Estimates, from a fitted model

For each compound: ML-estimated formation enthalpy [eV per atom]; ML-estimated rigidity modulus [GPa]; ML-estimated bulk modulus B [GPa]; ML-estimated Debye temperature [K]
Au0.8Pt1.2: 0.04, 55, 235, 220
In8O9: -1.67, 35, 103, 310
TeMn2: -0.23, 22, 44.1, 210
EuH3Zr3Se6 (R3m): -1.35, 31, 52, 240
Na0.5Cd0.4Co0.6O2: -1.26, 27, 67, 340
AlPb3: -0.02, 12, 43.6, 120
K2CeCl5: -2.52, 11, 21.8, 210
ZnBi2SO7: -1.50, 33, 75, 300
Ga1.49In0.51O3: -2.16, 71, 169, 500
Na2ZnCl4: -1.85, 10, 22.1, 240
Ag9P3Pd8: -0.24, 39, 124, 230
ScCu6: -0.16, 49, 122, 350
TbTi2: -0.02, 26, 70, 240
Yb3PrI12: -1.56, 8, 15.8, 110
K5Ga3F14: -3.08, 17, 32.1, 300
Sb25AlO39: -1.52, 24, 35.4, 270
K4HPd2Br13: -1.01, 6.3, 15.0, 130
SmO2: -3.27, 67, 167, 420
F5Sb: -2.26, 14, 14.2, 230
InCl3: -1.40, 7.8, 13.4, 170
PdAs: -0.40, 34, 120, 240
Sm3TmO6: -3.82, 62, 144, 380
AgInI4: -0.53, 6.4, 12.5, 100
CaNbCl7: -1.84, 8, 13.6, 190